Output of a DFT surrogate (not first-principles results).

Compound	Space group	Theory	Result
WPd3	P63/mmc	ML-r²SCAN	ε_2 at 633 nm 35.7
Sn4Cu4La3	Immm	ML-r²SCAN	position of the lowest plasmon resonance 13.0 eV
Rh6Zr4Hf3S23	R-3m	ML-DD-r²SCANH	lowest direct band-to-band transition energy minus band gap in DD-r2SCANH 0.030 eV
NaRbSO4	Cm	ML-r²SCAN	maximum longitudinal phonon frequency at the Gamma point 1205 cm-1
RbKTeF6	P3	ML-r²SCAN + SOC	valence-band spin splitting 2.39 meV
Co3AgMg2O8	R3m	ML-r²SCAN	phonon free energy at 100 K 75.7 meV per atom
Al6Ga5FeNi	P-4m2	ML-r²SCAN	absolute value of the spin polarization at E_F 1.0 %
Al7Pd4Sr3	C2/m	ML-r²SCAN	ε″ (interband, 3 eV) 8.5